A fitted model's guesses for real and hypothetical materials.

orthorhombic ZnLaRbSe3 [Cmcm]; ML-r2SCAN+rVV10 shifted to the HSE06 gap; onset of direct absorption at 1 per μm 3.15 eV
YAgTeSe [R-3m], (01-18) surface; ML-r2SCAN+rVV10; estimated gap at face 1.60 eV
orthorhombic AgNb [Cmmm]; ML-r²SCAN; reflectance (633 nm) 63.3 %
tetragonal Mn4Nb3W [P4/mmm]; ML-r²SCAN; permittivity at 633 nm (ε2) 44.0
tetragonal Rb4TeSe3SN2O3 [I-4]; ML-r2SCAN shifted to the HSE06 gap; Abbe number 7.2
orthorhombic LiGeN [Pnma]; ML-r²SCAN; elastic constant (C66) 45.5 GPa
monoclinic TiAlYCaO6 [Pc]; ML-MS2; magnetic moment 0.000 μB per atom
tetragonal Au2PtPd [P4/mmm]; ML-r²SCAN; resistivity times mean free path along best axis 8.1 ×10⁻¹⁶ Ω m²
BaSr7Mg16W8N32 [Pmn21], at 300 K; ML-r²SCAN; median lifetime (heat carriers) 25.0 ps
glassy AlNO (atomic ratio Al:N:O = 80:14:6, 2.651 g/cm3); ML-r2SCAN+rVV10 (remark: a learned potential made the glass); mean bond length 2.181 Å
orthorhombic C10P10N4NiS4 [Cmc2_1]; ML-r2SCAN+rVV10 shifted to the HSE06 gap; estimated onset above band gap 0.186 eV
tetragonal Zn2Au2Sc [I4/mmm]; ML-r²SCAN; states at Fermi level with spin-orbit coupling 0.413 per eV per atom
Pr6N3S4H [Pnma]; ML-r²SCAN; distance to the next valence band 0.000 eV
Ca8CuAg2 [Cm]; ML-r²SCAN; plasmonic quality −ε1/ε2 at 633 nm 1.60
rhombohedral Ir2RuCoSc6 [R3]; ML-r²SCAN; sunlight absorbed by an opaque piece 46.0 %
Ba2Bi2NiTi3O12 [P-1]; ML-r²SCAN; cohesive energy 5.72 eV/atom